Machine-learning estimates, not calculations

TiIr3 (110)/Bi3Se4 (0001) | ML-estimated r2SCAN+rVV10 | separation work 2.5 J m⁻²